Task: estimate the ML-r²SCAN result for DyBO3 (Pnma).
Answer: cohesive energy with SOC 7.11 eV atom⁻¹

Q: What does ML-r²SCAN give for Y2NiIrNb2N2 (P-4m2)?
A: The cohesive energy with SOC is 6.27 eV atom⁻¹.

Q: What does ML-r²SCAN give for BaCo2Lu2O7 (I4/mmm)?
A: The cohesive energy with SOC is 5.93 eV atom⁻¹.

Task: estimate the ML-r2SCAN+rVV10 result for Ba5TiAlSb4As2 (P-3m1).
Answer: cohesive energy with SOC 3.92 eV atom⁻¹

Task: estimate the ML-r²SCAN result for Y3PtSn2 (Pnma).
Answer: cohesive energy with SOC 4.93 eV atom⁻¹

Task: estimate the ML-r2SCAN+rVV10 result for Nb2Se2IBr (Imm2).
Answer: cohesive energy with SOC 4.49 eV atom⁻¹

Task: estimate the ML-r²SCAN result for Ti2MnAgRu2Al2 (P-4m2).
Answer: cohesive energy with SOC 4.87 eV atom⁻¹

Task: estimate the ML-r2SCAN+rVV10 result for Y3Sb2Te (P63/mmc).
Answer: cohesive energy with SOC 4.95 eV atom⁻¹

Task: estimate the ML-r2SCAN+rVV10 result for Sr2MgBi2 (Cmc21).
Answer: cohesive energy with SOC 2.90 eV atom⁻¹

Q: What does ML-r2SCAN+rVV10 give for Rb6Se2Te (C2/m)?
A: The cohesive energy with SOC is 2.59 eV atom⁻¹.

Q: What does ML-r²SCAN give for KVO3·H2O (Pna21)?
A: The cohesive energy with SOC is 4.68 eV atom⁻¹.

Q: What does ML-r²SCAN give for CoPt2SeAl4 (R-3m)?
A: The cohesive energy with SOC is 4.75 eV atom⁻¹.

Task: estimate the ML-r²SCAN result for Sr2Ni4GeAl3 (P63/mmc).
Answer: cohesive energy with SOC 4.02 eV atom⁻¹

Task: estimate the ML-r²SCAN result for GdSeSO6 (C2).
Answer: cohesive energy with SOC 4.87 eV atom⁻¹

Q: What does ML-r²SCAN give for CuHoSbS4 (Imma)?
A: The cohesive energy with SOC is 4.21 eV atom⁻¹.

Task: estimate the ML-r2SCAN+rVV10 result for Tl2ThTe3 (P21/m).
Answer: cohesive energy with SOC 3.55 eV atom⁻¹

Q: What does ML-r²SCAN give for Ru3Pt (P2/m)?
A: The cohesive energy with SOC is 5.86 eV atom⁻¹.

Task: estimate the ML-r²SCAN result for LiTlNd2Mo4O16 (C2/c).
Answer: cohesive energy with SOC 5.80 eV atom⁻¹

Q: What does ML-r²SCAN give for CoPd12Au3 (P4/mmm)?
A: The cohesive energy with SOC is 4.12 eV atom⁻¹.

Q: What does ML-r2SCAN+rVV10 give for Ra3V2Se8 (P-1)?
A: The cohesive energy with SOC is 4.25 eV atom⁻¹.

Q: What does ML-r²SCAN give for Sb2Hf3S6 (C2/m)?
A: The cohesive energy with SOC is 5.07 eV atom⁻¹.

Task: estimate the ML-r²SCAN result for MnMoRh4W2 (C2/m).
Answer: cohesive energy with SOC 5.83 eV atom⁻¹

Q: What does ML-r2SCAN+rVV10 give for CsAuTeCl6 (P312)?
A: The cohesive energy with SOC is 2.54 eV atom⁻¹.

Task: estimate the ML-r²SCAN result for HC(NH2)2ZnI3 (Amm2).
Answer: cohesive energy with SOC 3.16 eV atom⁻¹

Task: estimate the ML-r²SCAN result for Hf2AlIn3 (Cmmm).
Answer: cohesive energy with SOC 4.01 eV atom⁻¹

Q: What does ML-r²SCAN give for SrSn (P4/mmm)?
A: The cohesive energy with SOC is 3.10 eV atom⁻¹.

Task: estimate the ML-r²SCAN result for CoFeIn2 (Pmmm).
Answer: cohesive energy with SOC 3.28 eV atom⁻¹

Q: What does ML-r²SCAN give for HfAuZn (P21/m)?
A: The cohesive energy with SOC is 4.10 eV atom⁻¹.

Q: What does ML-r²SCAN give for Ra2GdOsO6 (Fm-3m)?
A: The cohesive energy with SOC is 5.82 eV atom⁻¹.

Q: What does ML-r²SCAN give for Sr2Cu5Sn2 (C2/m)?
A: The cohesive energy with SOC is 3.41 eV atom⁻¹.

Q: What does ML-r2SCAN+rVV10 give for Ba2MgPt3Sn4 (P-4m2)?
A: The cohesive energy with SOC is 4.32 eV atom⁻¹.

Q: What does ML-r²SCAN give for Zn2ScSbO6 (R3)?
A: The cohesive energy with SOC is 4.83 eV atom⁻¹.